crystal, symmetry, system, method, remark, transition level above valence band (0/-1) [eV]
Ag2Al2OSe3, C2, selenium antisite on the aluminum site (Se(Al)), ML-hybrid DFT (HSE06), further charges may be stable, 0.99
AgIn3P2Se2, P-4m2, Ge on P's site, ML-hybrid DFT (HSE06), further charges may be stable, 0.27
Cu2HfO5, P21, missing oxygen atom (v(O)), ML-r2SCAN with HSE06 band edges, further charges may be stable, 1.32
CsH6IrK2, Fm-3m, missing cesium atom (v(Cs)), ML-DD-RSH-CAM, further charges may be stable, 2.42
ordered Hg0.5Cd0.5Se0.5S0.5, R3m, lithium on the mercury site (Li(Hg)), ML-r2SCAN+rVV10 with HSE06 band edges, further charges may be stable, 0.02
scandium oxide, C2/m, nitrogen on the oxygen site (N(O)), ML-DD-RSH-CAM, further charges may be stable, 2.68
Mg5(BO3)3F, Pnma, S on F's site, ML-r2SCAN with HSE06 band edges, further charges may be stable, 2.83
CaCo2O4, P21/c, cobalt antisite on the calcium site (Co(Ca)), ML-r2SCAN with HSE06 band edges, further charges may be stable, 2.62